These calculated values have been blurred a little, so none is exact.

Approximate DFT-HSE06 dopant energy on the P sublattice deep inside In0.5Ga0.5P, relative to the primary interface site for Se in place of As or P at the interface of In0.5Ga0.5P on GaAs(001) (1.56×10¹⁴ per cm²): about -0.02 eV.
The approximate DFT-r2SCAN number for the E(interstitial in Si interior) − E(main interface site) of interstitial O at the Ge/Si(111) interface (impurity sheet density 1.95×10¹⁴ cm⁻²) is about 0.06 eV.
Note on F in an interfacial interstitial site of the Si0.75Ge0.25/Si(110) heterostructure (impurity sheet density 1.19×10¹⁴ cm⁻²) (remark: the alloy is an ordered stand-in): E(interstitial in Si interior) − E(main interface site) with approximate DFT-r2SCAN is about 0.02 eV.
Next is the Ge/Si0.25Ge0.75(001) heterojunction with an interfacial Ge or Si atom replaced by Sn (impurity sheet density 1.59×10¹⁴ cm⁻²) (remark: the alloy is an ordered stand-in), where approximate DFT-r2SCAN puts the E(Si site, 6th atomic layer of Si0.25Ge0.75) − E(main interface site) at 0.02 eV.
The approximate DFT-r2SCAN value of the energy on the substitutional site in the interior of Si relative to the main interface site for the Si/Si0.75Ge0.25(001) heterostructure with As replacing an interfacial Ge or Si atom (impurity sheet density 1.66×10¹⁴ cm⁻²) (remark: the alloy is an ordered stand-in) is -0.03 eV.
This section concerns In replacing Ge or Si at the interface between Ge and the Si(111) substrate (impurity sheet density 1.95×10¹⁴ cm⁻²), whose energy on the substitutional site in the first atomic layer of Ge relative to the main interface site in approximate DFT-r2SCAN is 0.07 eV.
The table lists the approximate DFT-r2SCAN energy of the In-site substitutional defect in the fourth atomic layer on the In0.5Ga0.5As side, relative to the primary interface site for Cd in place of Al, Ga or In at the interface of In0.5Al0.5As on In0.5Ga0.5As(001) (1.44×10¹⁴ per cm²) as about 0.08 eV.
Turning to substitutional Mg on the Ga or In site at the In0.25Ga0.75N/GaN(0001) heterointerface (impurity sheet density 2.85×10¹⁴ cm⁻²), the approximate DFT-r2SCAN energy at the Ga site in the second atomic layer of In0.25Ga0.75N relative to the main interface site amounts to 0.0 eV.
Within approximate DFT-r2SCAN, the dopant energy on the Ga sublattice deep inside In0.5Ga0.5P, relative to the primary interface site for substitutional Fe on the Al, Ga or In site at the In0.5Al0.5P/In0.5Ga0.5P(001) heterointerface (impurity sheet density 1.55×10¹⁴ cm⁻²) comes to -0.03 eV.
For a system consisting of Sc in place of Ga at the interface of InAs on GaSb(001) (1.33×10¹⁴ per cm²), the approximate DFT-HSE06 dopant energy on the Ga sublattice deep inside GaSb, relative to the primary interface site is 0.1 eV.
[approximate DFT-r2SCAN] The energy at the Ge site in the second atomic layer of Si0.75Ge0.25 relative to the main interface site for S in place of Ge or Si at the interface of Si on Si0.75Ge0.25(001) (1.66×10¹⁴ per cm²) (remark: the alloy is an ordered stand-in) is about 0.02 eV.
With exchange and correlation described by approximate DFT-r2SCAN, the dopant energy on the Ga sublattice deep inside GaAs, relative to the primary interface site for substitutional Fe on the Ga or In site at the In0.25Ga0.75As/GaAs(001) heterointerface (impurity sheet density 1.56×10¹⁴ cm⁻²) is 0.1 eV.
The approximate DFT-HSE06 functional places the ΔE (main interface site → interstitial site in bulk Si0.75Ge0.25) for H in an interfacial interstitial site of the Si0.75Ge0.25/Si(110) heterostructure (impurity sheet density 1.19×10¹⁴ cm⁻²) (remark: the alloy is an ordered stand-in) at 0.1 eV.
Estimated energy difference ΔE (substitutional site in the 2nd Ge atomic plane minus main interfacial site) for substitutional P on the Ge site at the GaAs/Ge(110) interface (impurity sheet density 1.46×10¹⁴ cm⁻²) (approximate DFT-HSE06): 0.17 eV.
